However they are worded, all statements below give machine-learned estimates of the named method's results, not calculations or measurements. Some random noise has been added.

Entry for one Cu atom in an interstitial position where Ni3Ge meets Si(001) (remark: an idealized interface): ML-estimated r2SCAN best-site segregation energy (interface minus semiconductor interior) = about -1.3 eV.
System: a defect pair in Ge (Fd-3m) with an extra vanadium atom between lattice sites next to Cr on a host lattice site; functional: ML-estimated HSE06; pairing energy (isolated neutral defects minus neutral pair, positive if bound): 3.1 eV.
Turning to a substitutional Ga atom in the interfacial region of Hf5Si3/Ge(001) (remark: an idealized interface), the ML-estimated r2SCAN best-site segregation energy (interface minus semiconductor interior) amounts to -0.6 eV.
Question: For one S atom in place of a host Si atom at the interface that Si(110) forms with Rh2Si (remark: an idealized interface), what is the segregation energy per dopant atom in ML-estimated r2SCAN? Answer: -1.89 eV.
The ML-estimated r2SCAN prediction for the separation energy per unit area (after relaxation, impurity kept on the side that minimizes the energy) of the CuPd(110)/rutile-type RuO2(100) interface with an amount of Cr equivalent to 2/3 ML (remark: not checked against measurements) is about 2.22 J/m².
Checked the ML-estimated HSE06 pair binding energy (neutral charge states, negative if unbound) for vanadium on the Si sublattice adjacent to the Na_Ge substitutional defect in SiGe (F-43m) and got 2.9 eV.
This section concerns a complex of the Bi_O substitutional defect and a single Mo atom replacing Hf at nearest-neighbour separation in hafnon, HfSiO4, whose association energy (energy released on pairing, with all species neutral) in ML-estimated HSE06 is 2.0 eV.
According to ML-estimated r2SCAN, the solute segregation energy (energy with the dopant at its preferred interface site less that with it in the semiconductor) for B on a host lattice site in the interfacial region of Mo3Ga (relaxed from COD 4003990)/Si(110) (remark: an idealized interface) equals about -1.0 eV.
The ML-estimated r2SCAN value of the segregation energy for interstitial Ta at the Ge(110) face beneath a layer of La (remark: an idealized interface) is -2.37 eV.
The ML-estimated HSE06 cumulative binding energy for a single SiC3V defect in germanium (remark: all defects neutral) is about 0.45 eV.
For an interface holding a sheet density of 1.1e15 N atoms per cm² between Tl(0001) and TiC(001) (rock salt structure) (remark: not checked against measurements), we find the ML-estimated r2SCAN work of separation (relaxed, with the impurity staying on whichever surface gives the lower energy) to be 0.5 J/m².
